Output of a DFT surrogate for possibly hypothetical materials.

* K$_7$Fe$_5$CuBr$_{22}$ [P$\bar{1}$]: ML-r²SCAN+U+rVV10 estimated band gap 0.4 eV
* Sc3Ti12Si10P5 [Cmcm]: ML-r²SCAN+rVV10 estimated band gap 0.0 eV
* SrIr$_2$O$_4$ [P2/c]: ML-r2SCAN estimated band gap 1.5 eV
* C$_{11}$H$_9$F$_3$N$_4$O$_2$ [P$\bar{1}$]: ML-r²SCAN+rVV10 estimated band gap 3.1 eV
* InAlTe$_3$ [Cc]: ML-r2SCAN estimated band gap 1.2 eV
* TaZrAl4 [P4/nbm]: ML-r2SCAN estimated band gap 0.0 eV
* In$_4$CuTe$_7$ [P$\bar{3}$m1]: ML-r²SCAN+rVV10 estimated band gap 0.0 eV
* AgAsOSe [P2$_1$]: ML-r2SCAN estimated band gap 1.6 eV
* ZnGa$_8$Si$_8$Ir$_7$ [P4/mmm]: ML-r2SCAN estimated band gap 0.0 eV
* V$_6$Zn$_2$HgTe$_4$S$_8$ [P$\bar{3}$m1]: ML-r²SCAN+rVV10 estimated band gap 0.0 eV
* ScGa$_2$Si$_4$ [Pnma]: ML-r2SCAN estimated band gap 0.0 eV
* In3GaP4 [P-4m2]: ML-r²SCAN+rVV10 estimated band gap 1.1 eV